ML-r²SCAN+rVV10 with HSE06 band edges predicts that Pm-3m CsPbCl3(100) on P-4m2 HgCdTe2(001) [zincblende (100)] has an Ev(CsPbCl3) - Ev(HgCdTe2) of -0.08 eV.
ML-r²SCAN+rVV10 with HSE06 band edges gives the Na2O(111) [Fm-3m]/PbTi3O7(100) [P21/m] interface an Ev(Na2O) - Ev(PbTi3O7) of 0.30 eV.
ML-r²SCAN+rVV10 with HSE06 band edges gives the Al2O3(100) [C2/m]/BaCO3(001) [Pnma] interface an Ev(Al2O3) - Ev(BaCO3) of -0.33 eV.
ML-r²SCAN+rVV10 with HSE06 band edges gives the MgAl2Se4(0001) [R-3m]/Cs2PbCl6(111) [Fm-3m] interface an Ev(MgAl2Se4) - Ev(Cs2PbCl6) of 1.93 eV.
ML-r²SCAN+rVV10 with HSE06 band edges predicts that the K2PtCl4(111) [P4/mmm]/Ca3VN3(100) [Cmcm] interface has an Ev(K2PtCl4) - Ev(Ca3VN3) of -2.13 eV.
ML-r²SCAN+rVV10 with HSE06 band edges predicts that F-43m InAs(110) on Fd-3m La2Zr2O7(110) has an Ev(InAs) - Ev(La2Zr2O7) of 2.72 eV.
ML-r²SCAN+rVV10 with HSE06 band edges predicts that the MgS(100) [Fm-3m]/RbHoO2(10-14) [R-3m] interface (remark: 4f levels left out) has an Ev(MgS) - Ev(RbHoO2) of 0.89 eV.
ML-r²SCAN+rVV10 with HSE06 band edges gives the ZrO2(110) [Pca21]/SnO2(110) [P42/mnm] interface an Ev(ZrO2) - Ev(SnO2) of 0.15 eV.
ML-r²SCAN+rVV10 with HSE06 band edges gives the Bi2O2Te(103) [I4/mmm]/TiO2(101) [I41/amd] interface an Ev(Bi2O2Te) - Ev(TiO2) of 3.08 eV.
ML-r²SCAN+rVV10 with HSE06 band edges gives the YAlO3(100) [Pnma]/BaTiO3(100) [P4mm] interface, fit 4 an Ev(YAlO3) - Ev(BaTiO3) of -0.65 eV.
ML-r²SCAN+rVV10 with HSE06 band edges gives the K2Te(110) [Fm-3m]/BaTiO3(110) [P4mm] interface an Ev(K2Te) - Ev(BaTiO3) of 1.82 eV.
ML-r²SCAN+rVV10 with HSE06 band edges gives C2/m As2Te3(001) on I-42d CuGaS2(110) an Ev(As2Te3) - Ev(CuGaS2) of 0.45 eV.
ML-r²SCAN+rVV10 with HSE06 band edges predicts that the InGaN2(100) [Pmc21] [wurtzite (11-20)]/CuInSe2(101) [I-42d] interface has an Ev(InGaN2) - Ev(CuInSe2) of -0.69 eV.
ML-r²SCAN+rVV10 with HSE06 band edges gives P21/c Ba2Bi2O5(100) on R-3m Bi2GeTe4(0001) an Ev(Ba2Bi2O5) - Ev(Bi2GeTe4) of -1.00 eV.
ML-r²SCAN+rVV10 with HSE06 band edges predicts that the SiC(111)B [F-43m]/GaPO4(0001) [P3121] interface, fit 2 has an Ev(SiC) - Ev(GaPO4) of 3.35 eV.
ML-r²SCAN+rVV10 with HSE06 band edges predicts that Cmc21 Si2N2O(110) on C2/m Ga2O3(100) has an Ev(Si2N2O) - Ev(Ga2O3) of 1.37 eV.
ML-r²SCAN+rVV10 with HSE06 band edges gives the YPtSb(100) [F-43m]/MgSe2(100) [Pa-3] interface an Ev(YPtSb) - Ev(MgSe2) of 1.68 eV.
ML-r²SCAN+rVV10 with HSE06 band edges predicts that the ZnSnO3(11-20) [R3c]/GeTe(110) [Fm-3m] interface, fit 2 has an Ev(ZnSnO3) - Ev(GeTe) of -3.40 eV.
ML-r²SCAN+rVV10 with HSE06 band edges predicts that I4/mmm Bi2O2Se(101) on Pmc21 ScAlN2(100) [wurtzite (11-20)] has an Ev(Bi2O2Se) - Ev(ScAlN2) of 0.03 eV.
ML-r²SCAN+rVV10 with HSE06 band edges gives R-3m Sb2Te3(0001) on Fd-3m Ge(110) an Ev(Sb2Te3) - Ev(Ge) of -0.25 eV.
ML-r²SCAN+rVV10 with HSE06 band edges gives the SrNb2O6(101) [P21/c]/BaMg2P2(10-11) [P-3m1] interface an Ev(SrNb2O6) - Ev(BaMg2P2) of -3.61 eV.
ML-r²SCAN+rVV10 with HSE06 band edges gives the InOF(101) [Fddd]/SiO2(10-11) [P3221] interface, fit 2 an Ev(InOF) - Ev(SiO2) of 0.51 eV.
ML-r²SCAN+rVV10 with HSE06 band edges predicts that the MgCl2(0001) [P-3m1]/Mg2V2O7(001) [P-1] interface has an Ev(MgCl2) - Ev(Mg2V2O7) of -0.75 eV.
ML-r²SCAN+rVV10 with HSE06 band edges predicts that P41212 MgAs4(100) on Fm-3m ThO2(111) has an Ev(MgAs4) - Ev(ThO2) of 2.92 eV.
ML-r²SCAN+rVV10 with HSE06 band edges predicts that the RbErO2(0001) [R-3m]/Bi4O7(010) [P-1] interface (remark: 4f levels left out) has an Ev(RbErO2) - Ev(Bi4O7) of 0.10 eV.
ML-r²SCAN+rVV10 with HSE06 band edges gives the KMgH3(110) [Pm-3m]/V2MoO8(010) [Cmm2] interface an Ev(KMgH3) - Ev(V2MoO8) of 0.37 eV.
ML-r²SCAN+rVV10 with HSE06 band edges gives Imma Ca3GeO(001) on Fm-3m SnTe(110), fit 2 an Ev(Ca3GeO) - Ev(SnTe) of 0.48 eV.
ML-r²SCAN+rVV10 with HSE06 band edges gives the BaHfN2(001) [P4/nmm]/BN(110) [F-43m] interface an Ev(BaHfN2) - Ev(BN) of 3.73 eV.
ML-r²SCAN+rVV10 with HSE06 band edges gives the RuGa2(010) [Fddd]/Si(100) [Fd-3m] interface, fit 3 an Ev(RuGa2) - Ev(Si) of 0.59 eV.
ML-r²SCAN+rVV10 with HSE06 band edges predicts that the SrCl2(111) [Fm-3m]/SiO2(001) [P41212] interface has an Ev(SrCl2) - Ev(SiO2) of 1.35 eV.
ML-r²SCAN+rVV10 with HSE06 band edges predicts that the LiBr(100) [Fm-3m]/Cd2GeAs4(001) [Pnma] interface has an Ev(LiBr) - Ev(Cd2GeAs4) of -2.43 eV.
ML-r²SCAN+rVV10 with HSE06 band edges predicts that I-42d CuInS2(101) on F-43m SiGe(110) has an Ev(CuInS2) - Ev(SiGe) of -0.70 eV.